Approximate values: calculated results with some random noise added.

In the case of monolayer SnS on Nb(100) (remark: the sheet didn't stay whole), the unrelaxed work of adhesion from approximate r2SCAN+rVV10 is about 3.98 J m⁻².
Question: For the Sn impurity occupying Si site 2 in the amorphous Zr₀.₅₀Si₀.₅₀ contact film on Si (sample 2, neighbouring atoms: 5 Zr and 1 Si), what is the dopant segregation energy referenced to the bulk in approximate r2SCAN (VASP, relaxed, spin orbit: False)? Answer: 0.14 eV.
Based on approximate r²SCAN, the ΔE_seg per defect for a Σ5(310) grain boundary in Cu with a vacancy at the tight site is estimated at about -0.18 eV.
Method: approximate HSE06 (Ansatz, on a learned potential's structure, coarse mesh); property: ΔE_seg per defect; structure: a Σ3(111) tungsten grain boundary in its second configuration, with the compressed atomic site left vacant; value: -5.0 eV.
The approximate HSE06+SOC result for the dopant segregation energy referenced to the bulk of the As impurity occupying Si site 1 in the amorphous Ti₀.₅₀Si₀.₅₀ contact film on Si (sample 7, neighbouring atoms: 3 Ti and 2 Si) is about -1.14 eV.
Next is PdAs₂(110) deposited on cubic HfO₂(110) (remark: this method failed a lab check: work of separation), where approximate r2SCAN+rVV10 puts the interface separation energy at 1.06 J m⁻².
The electron barrier height shift obtained with approximate r2SCAN (Ansatz, on VASP's structure) for Ga-doped a-Ni₀.₅₀(Si,Ge)0.50/Si₀.₅Ge₀.₅ contact sample 1 (dopant on Si site 2, plane 2, coordination: 2 Ge + 2 Si) is about 0.3 eV.
Within approximate r²SCAN, the E(Al site, bulk In₀.₅Al₀.₅As) − E(main interface site) for an interfacial Si impurity occupying the Al, Ga or In site in the In₀.₅Al₀.₅As-on-In₀.₅Ga₀.₅As(001) heterostructure (1.44 × 10¹⁴ atoms per square centimeter) comes to 0.3 eV.
We report the approximate r²SCAN shift of the VBO and CBO (In₀.₅Al₀.₅P − In₀.₅Ga₀.₅P) for In₀.₅Al₀.₅P on (001) In₀.₅Ga₀.₅P with Bi substitution for P at the interface (1.55 × 10¹⁴ atoms per square centimeter) as 0.01 eV.
